Estimates, from a fitted model

# ML-estimated bandgap [electronvolts]; ML-estimated highest Raman-active frequency [cm⁻¹]; ML-estimated heat of formation [eV/atom]; ML-estimated bulk modulus [GPa]
Ce0.95Sm0.05SiO4, 2.99 925 -3.44 165
LaZnP0.95Ru0.05O, 1.37 472 -2.07 86
RbSmSiSe4, 2.60 416 -1.45 23.4
CdRuO3, 0.36 628 -1.22 198
AlSbPdO6, 2.13 775 -1.73 205
Yb2Sr3TeO5, 2.99 541 -3.19 86
Cu0.645Ga0.615Si0.304Ge0.076Se2, 1.95 427 -0.57 54
Cs3Nb2InSe10.6Te0.4, 1.43 323 -0.91 18.2
Li13As4N10Cl3, 3.95 933 -0.76 55
Na3Y3Mo2O10, 1.49 716 -2.81 104
CaCu2.7Ba0.3Ti4O12 (space group Im-3), 1.65 766 -2.69 203
AgCd2BiSe4, 0.86 176 -0.43 55
KLaS1.94Se0.06 (space group R-3m), 3.67 246 -2.17 40.4
Cs2MnH9, 3.37 1927 -0.12 12.9
trichloroamine, 3.74 995 0.09 6.8
Nb0.2V0.8Se, 0.27 290 -0.89 94